Estimates for ideal, clean interfaces

Ni3N(0001) on ZrPtGe(001) / surrogate r2SCAN+rVV10 / work of separation: 4 J/m²
YPd3(100) on MgF2(100) / surrogate r2SCAN+rVV10 (remark: this method failed a lab check: work of separation) / work of separation: 0.7 J/m²
monoclinic HfZrO4(001) [ferroelectric hafnia (100)] on BaSe(100) / surrogate r2SCAN+rVV10 / work of separation: 0.7 J/m²
CoSi(100) on BAsO4(100) / surrogate r2SCAN+rVV10 (remark: this method failed a lab check: work of separation) / work of separation: 0.6 J/m²
ZrMo2O8(001) on Se(10-10) / surrogate r2SCAN+rVV10 / work of separation: 0.2 J/m²
Zr(0001) on Sc-ended ScB2(11−21) (aluminium diboride structure) / surrogate r2SCAN+rVV10 (remark: this method has passed no lab check, and failed one on pairs that react) / work of separation: 2.8 J/m²
Ta(111) on bcc W(110) / surrogate r2SCAN+rVV10 / work of separation: 5.4 J/m²
BaAg5(11-21) on SrCaSi(001) / surrogate r2SCAN+rVV10 (remark: this method failed a lab check: work of separation) / work of separation: 1.3 J/m²
Nb4O5(201) on MgF2(110) / surrogate r2SCAN+rVV10 (remark: this method failed a lab check: work of separation) / work of separation: 0.9 J/m²
P42/n Zr3Ge(100) on P6/mmm ScB2(11-20) / surrogate r2SCAN+rVV10 / work of separation: 4.2 J/m²
fcc Co(111) on PbO(100) / surrogate r2SCAN+rVV10 (remark: this method failed a lab check: work of separation) / work of separation: 0.9 J/m²
Sb2Se3(101) on PbClF(001) / surrogate r2SCAN+rVV10 / work of separation: 0.2 J/m²
I-4 ZnGa2Se4(100) on P4/nmm Bi2OS2(001) / surrogate r2SCAN+rVV10 / work of separation: 0.2 J/m²
P-6m2 TaN(10-10) on F-43m CuI(111)A / surrogate r2SCAN+rVV10 (remark: this method failed a lab check: work of separation) / work of separation: 0.5 J/m²
Fm-3m Cu(100) on I-42m Cu2HgSiTe4(110) / surrogate r2SCAN+rVV10 (remark: this method failed a lab check: work of separation) / work of separation: 1.5 J/m²
Zr2InN(0001) on CoAl(110) / surrogate r2SCAN+rVV10 / work of separation: 4.3 J/m²